Formula & Symmetry & Theory & Volume-specific absorption cross-section σ$_{abs}$/V of a small sphere in H₂O (700–1350 nm) [μm²/μm³] \\
\hline
Zn$_{6}$Cu$_{6}$Ag & Immm & ML-r2SCAN & 2.17 \\
Cu$_{4}$GaZn$_{2}$Mg$_{2}$ & C2/m & ML-r2SCAN & 2.79 \\